Values estimated by a neural network for materials that may not exist (not calculations):

With ML-r²SCAN, we obtain for Y3HfN4 in Pmn21, no. 31 an ωp of 2.33 eV.